Machine-learning estimates, not calculations

Task: estimate the estimated r2SCAN+rVV10 result for LiPd(0001) deposited on Bi2Te3(0001) (remark: this method failed a lab check: work of separation).
Answer: work of interfacial separation 1.31 J m⁻²

Q: What does estimated r2SCAN+rVV10 give for perovskite CaSnO3(100) deposited on CaTiO3(001)?
A: The work of interfacial separation is 2.94 J m⁻².

Q: What does estimated r2SCAN+rVV10 give for SnS2(0001) deposited on InVO4(010)?
A: The work of interfacial separation is 0.22 J m⁻².

Q: What does estimated r2SCAN+rVV10 give for Ag(100) deposited on Ni3Si(111)?
A: The work of interfacial separation is 2.67 J m⁻².

Q: What does estimated r2SCAN+rVV10 give for the Ta2C(01−11)/Ti(0001) interface (remark: this method has passed no lab check, and failed one on pairs that react)?
A: The work of separation (WoS) is 4.41 J m⁻².

Task: estimate the estimated r2SCAN+rVV10 result for CaAg(010) deposited on BaCu2Se2(001) (remark: this method failed a lab check: work of separation).
Answer: work of interfacial separation 1.87 J m⁻²

Q: What does estimated r2SCAN+rVV10 give for BaMoO3(100) deposited on PdS2(001) (remark: this method failed a lab check: work of separation)?
A: The work of interfacial separation is 1.49 J m⁻².

Q: What does estimated r2SCAN+rVV10 give for Fd-3m Ge(100) on Pnma CaZrO3(010)?
A: The work of interfacial separation is 1.15 J m⁻².

Task: estimate the estimated r2SCAN+rVV10 result for R-3m HgIn(01-12) on Pm-3n Nb3Au(100).
Answer: work of interfacial separation 2.53 J m⁻²

Q: What does estimated r2SCAN+rVV10 give for HfW2(110) deposited on Pd4Se(100)?
A: The work of interfacial separation is 5.13 J m⁻².

Q: What does estimated r2SCAN+rVV10 give for TiTc(111) deposited on SrAg5(10-10)?
A: The work of interfacial separation is 2.57 J m⁻².

Task: estimate the estimated r2SCAN+rVV10 result for Cs(100) deposited on InP(110) (remark: this method failed a lab check: work of separation).
Answer: work of interfacial separation 0.86 J m⁻²

Q: What does estimated r2SCAN+rVV10 give for Ar(110) deposited on CaF2(111)?
A: The work of interfacial separation is 0.11 J m⁻².

Task: estimate the estimated r2SCAN+rVV10 result for Ru(10-10) deposited on Fe3O4(100).
Answer: work of interfacial separation 3.55 J m⁻²

Task: estimate the estimated r2SCAN+rVV10 result for Ru5Si3(110) deposited on Co2FeAl(110).
Answer: work of interfacial separation 4.57 J m⁻²

Q: What does estimated r2SCAN+rVV10 give for Mg(0001) deposited on PdTe(10-10)?
A: The work of interfacial separation is 1.32 J m⁻².

Task: estimate the estimated r2SCAN+rVV10 result for Im-3m Fe(111) on Cmc21 Al4CO4(110) (remark: this method failed a lab check: work of separation).
Answer: work of interfacial separation 1.33 J m⁻²

Q: What does estimated r2SCAN+rVV10 give for CuSbS2(001) deposited on PrOI(001)?
A: The work of interfacial separation is 0.22 J m⁻².

Task: estimate the estimated r2SCAN+rVV10 result for Cmce Ga(001) on Fm-3m YB12(111).
Answer: work of interfacial separation 2.61 J m⁻²

Task: estimate the estimated r2SCAN+rVV10 result for Fm-3m NiSi2(111) on Cmc21 Rb2Se3(110) (remark: this method failed a lab check: work of separation).
Answer: work of interfacial separation 0.6 J m⁻²

Q: What does estimated r2SCAN+rVV10 give for P63/mmc MoSe2(0001) on Fm-3m AgCl(100)?
A: The work of interfacial separation is 0.44 J m⁻².

Q: What does estimated r2SCAN+rVV10 give for HfTe2(0001) deposited on V3Si(100)?
A: The work of interfacial separation is 1.54 J m⁻².

Task: estimate the estimated r2SCAN+rVV10 result for TiTc(110) deposited on TaRu(101).
Answer: work of interfacial separation 6.22 J m⁻²

Task: estimate the estimated r2SCAN+rVV10 result for ZrS(001) deposited on Cs(110).
Answer: work of interfacial separation 0.47 J m⁻²

Task: estimate the estimated r2SCAN+rVV10 result for Pm-3m TmMg(110) on Pm-3m NbRh3(111).
Answer: work of interfacial separation 3.83 J m⁻²

Q: What does estimated r2SCAN+rVV10 give for P4/mbm Mo3B2(100) on I4/mmm Y2BiO2(001)?
A: The work of interfacial separation is 2.91 J m⁻².

Task: estimate the estimated r2SCAN+rVV10 result for Rh(100) deposited on AgCuS(001) (remark: this method failed a lab check: work of separation).
Answer: work of interfacial separation 3.01 J m⁻²

Q: What does estimated r2SCAN+rVV10 give for LuIr2(111) deposited on Cs(111)?
A: The work of interfacial separation is 1.14 J m⁻².

Q: What does estimated r2SCAN+rVV10 give for TbHg(111) deposited on YNi2(111)?
A: The work of interfacial separation is 3.55 J m⁻².

Task: estimate the estimated r2SCAN+rVV10 result for V3Sn(100) deposited on MnF2(100) (remark: this method failed a lab check: work of separation).
Answer: work of interfacial separation 1.85 J m⁻²

Q: What does estimated r2SCAN+rVV10 give for YGe3(021) deposited on TbN(100) (remark: this method failed a lab check: work of separation)?
A: The work of interfacial separation is 1.36 J m⁻².

Q: What does estimated r2SCAN+rVV10 give for PaAs2(001) deposited on cubic SrZrO3(110) (remark: this method failed a lab check: work of separation)?
A: The work of interfacial separation is 1.59 J m⁻².